Surrogate-model predictions

Within estimated r²SCAN+rVV10, rock-salt NdS(100)/hexagonal NbSe2(0001) is found to have an ideal work of separation of 1.27 J/m^2.